# Output of a DFT surrogate for known or invented materials

MgMo6Sb6 (C2/m); ML-r2SCAN+rVV10; interconnect figure of merit ρλ 40.5 ×10⁻¹⁶ Ω m²
VTi9Al2 (P4/mmm); ML-DFT (r2SCAN); interconnect figure of merit ρλ 22.9 ×10⁻¹⁶ Ω m²
Ta5W4Mo (P4/mmm, #123); ML-DFT (r2SCAN); interconnect figure of merit ρλ 6.8 ×10⁻¹⁶ Ω m²
ScCrPt2 (P4/mmm, #123); ML-DFT (r2SCAN); interconnect figure of merit ρλ 20.4 ×10⁻¹⁶ Ω m²
SrIr3Sn2 (P6/mmm); ML-DFT (r2SCAN); interconnect figure of merit ρλ 15.2 ×10⁻¹⁶ Ω m²
TiNbCP (P-3m1, #164); ML-DFT (r2SCAN); interconnect figure of merit ρλ 28.2 ×10⁻¹⁶ Ω m²
BaCu2 (P63/mmc, #194); ML-DFT (r2SCAN); interconnect figure of merit ρλ 21.6 ×10⁻¹⁶ Ω m²
ScMgAl (P63/mmc, #194); ML-DFT (r2SCAN); interconnect figure of merit ρλ 19.3 ×10⁻¹⁶ Ω m²